{"compound": "CoO₅S", "space_group": "C2/c", "method": "ML-HSE06", "electronic part of the relative permittivity (εel)": 5.4}
{"compound": "Be₃CaBa₂B₆O₁₅", "space_group": "P2₁/c", "method": "ML-r²SCAN", "static k value": 8}